| Formula | Symmetry | Case | Functional | Result |
|---|---|---|---|---|
| Fe$_{9}$Sn(103) slab | P4/mmm | - | ML-RPBE | adsorption energy of H by RPBE -0.59 eV |
| La$_{3}$PtN(110) slab | Pm-3m | - | ML-RPBE | adsorption energy of O by RPBE -2.54 eV |
| TiNb$_{3}$S$_{6}$(0001) slab | P6$_{3}$/mcm | - | an ML model of the study of adsorption in HSE06+D4 (starting from r2SCAN's structures) | adsorption energy of O by HSE06+D4 -1.97 eV |
| MgSi$_{4}$Cu$_{8}$(110) slab | Imm2 | - | ML-RPBE | adsorption energy of S by RPBE -1.21 eV |
| YZnGe(10-14) slab | P6$_{3}$/mmc | - | ML-RPBE | adsorption energy of C by RPBE 2.58 eV |
| Ti$_{2}$RuSi$_{3}$(001) slab | Amm2 | - | ML-r2SCAN | adsorption energy of H by r2SCAN -0.22 eV |
| SmTaSeN2 | P212121 | (101) surface | an ML model of the study of adsorption in HSE06+D4 (starting from r2SCAN's structures) | adsorption energy of CO by HSE06+D4 -1.27 eV |
| Pd$_{8}$Au(100) slab | I4/mmm | - | ML-RPBE | adsorption energy of Cl by RPBE -0.66 eV |